Calculated results with some random noise added

approximate HSE06 run on monoclinic HfO2, nearest-neighbour pair of In occupying one Hf site and the La_Hf substitutional defect (remark: the host may rearrange around In_Hf–La_Hf(+2); the host may rearrange around In_Hf–La_Hf(+1); a lower state of In_Hf–La_Hf(+1) may be missing) finished: +2/+1 level relative to the VBM = 0.21 eV